Ag2 Cd1 Ge1 S4 (space group I-42m)
functional: ML-GW (G0W0 from HSE06)
predicted band gap: 2.0 eV

Ca5 Mg4 Mn10 O40 V6 (space group R-3m)
functional: ML-HSE06
predicted band gap: 1.9 eV

Ag1 La3 S7 Si1 (space group P63)
functional: ML-HSE06
predicted band gap: 2.8 eV

Al2 In1 Sc1 Y1 (space group R-3m)
functional: ML-HSE06
predicted band gap: 0.0 eV

Cd1 Cl3 F1 Na2 (space group Immm)
functional: ML-HSE06
predicted band gap: 4.9 eV

SrBPO5 (space group P3121)
functional: ML-HSE06
predicted band gap: 7.5 eV

Ca3C3Br2 (space group Cmcm)
functional: ML-HSE06
predicted band gap: 1.9 eV

Br6 H16 N4 Zn1 (space group P4/mnc)
functional: ML-HSE06
predicted band gap: 4.5 eV

Cr1 In1 Nb1 O7 (space group P-3)
functional: ML-DD-r2SCANH with spin-orbit coupling
predicted band gap: 4.4 eV

La2 O3 (space group P21/m)
functional: ML-HSE06
predicted band gap: 4.8 eV

As1 Ba1 La1 O5 (space group P-1)
functional: ML-HSE06
predicted band gap: 5.1 eV

Cr2 O12 Ta3 (space group P2/c)
functional: ML-HSE06
predicted band gap: 0.8 eV

Au5 Sr2 Zn5 (space group Pmmm)
functional: ML-HSE06
predicted band gap: 0.0 eV

As3 Mn3 Na3 O15 Sm1 (space group P63/m)
functional: ML-HSE06
remark: 4f levels left out
predicted band gap: 3.1 eV

In1 Mn1 S3 Zr1 (space group Cmcm)
functional: ML-HSE06
predicted band gap: 0.0 eV

GeAl31O48 (space group P1)
functional: ML-HSE06
predicted band gap: 2.3 eV